# Estimates from a network trained on simulations for materials that may not exist

Calculations on glassy Ge54Si6Te21Se19 with ML-r²SCAN+rVV10 (remark: a learned potential made the glass) yield a gravimetric density of 5.01 g/cc.